Approximate values from a learned model (not calculations)

## In0.625Al0.375As0.6875Sb0.3125/aluminum antimonide heterostructure, pseudomorphic on GaSb(110)
ML-HSE06 + spin-orbit coupling results
remark: this method failed a lab check
valence band offset Ev(In0.625Al0.375As0.6875Sb0.3125) − Ev(AlSb): -0.1 eV

## InP0.5625As0.4375/Al0.25Ga0.75As0.25Sb0.75 heterostructure, pseudomorphic on GaSb(001)
ML-HSE06 + spin-orbit coupling results
remark: this method failed a lab check
valence band offset Ev(InAs0.4375P0.5625) − Ev(Al0.25Ga0.75As0.25Sb0.75): -0.5 eV